Estimates, from a fitted model

For each compound: ML-estimated band-gap energy [electron volts]; ML-estimated shear modulus G [gigapascals]; ML-estimated heat of formation [eV/atom]; ML-estimated atomic volume [Å³]; ML-estimated Debye characteristic temperature [kelvin]
Ni(SiAs)3 | 0.83 49.4 -0.22 18.5 398
Cd0.97In0.03S | 2.47 17.3 -0.77 25 214
Ni(CrO3)2 | 1.08 39.0 -1.68 11.9 421
ZnCu2Sn0.6Ge0.4S4 | 1.69 31.4 -0.58 19.5 322
K3Ca2Nb0.1Sb0.9O6 | 4.25 43.2 -2.38 15.1 442
DyAg12Bi8ClO19 | 2.30 18.6 -0.95 16.8 194
BaCd2As1.9P0.1 | 0.62 29.5 -0.72 27 234
Ho0.65Nd0.35FeO3 | 1.96 83 -2.84 11.6 477